Surrogate-model predictions for known or invented materials (not calculations)

Within ML-r²SCAN, LiTaSiO5 (Pnnm) is found to have an optical dielectric constant calculated with r2SCAN of 3.41.
Within ML-r2SCAN+U, the v_Ni^0 defect in hexagonal Na2Ni3O6 (P6_3) (Ni-rich) is found to have an energy of formation of 4.60 eV.
Fe(110) on YAlO3(100) (orthorhombic perovskite structure) was studied in ML-r2SCAN+rVV10 with HSE06 band edges, where its n-type SBH equals 3.04 eV.
monoclinic AgOSeY (Cc) was studied in ML-r²SCAN, where its electron effective mass m* equals 0.32 mₑ.
I4/m Ti5Te4(110) on R-3m PtNiO2(0001) was studied in ML-r2SCAN+rVV10 (remark: this method failed a lab check), where its separation work equals 3.55 J m⁻².
non-crystalline Si-Al-Y-O-N (cation ratio Si:Al:Y = 44:32:24, N/(N+O) = 0.37) was studied in ML-r²SCAN (remark: a learned potential made the glass), where its formation energy per atom (ΔE_f) equals -2.46 eV atom⁻¹.
orthorhombic BaNiO2 (Pnma) was studied in ML-r2SCANh, where its low-frequency dielectric constant equals 12.9.
orthorhombic O6RaSrTi2 (Pmc2_1) was studied in ML-r²SCAN, where its effective mass of a hole (m*_h) equals 2.28 mₑ.
the In0.5Al0.5As0.0625P0.9375–In0.25Al0.25Ga0.5P heterointerface on a (001) GaAs0.5P0.5 substrate was studied in ML-HSE06 + spin-orbit coupling (remark: this method failed a lab check), where its valence band discontinuity ΔE_v (positive if higher in In0.5Al0.5As0.0625P0.9375) equals -0.01 eV.
S in dilute solid solution in tetragonal Zn (I4/mmm) was studied in ML-r²SCAN, where its solution energy E_sol (elemental solute reference) equals 0.60 eV.
LaYSiGeO6F2 (Cm) was studied in ML-r²SCAN, where its effective mass of a hole (m*_h) equals 5.4 mₑ.
Within ML-r²SCAN, the Nb5Sb4/ZnTe(110) interface is found to have an interface energy per unit area of 0.94 J m⁻².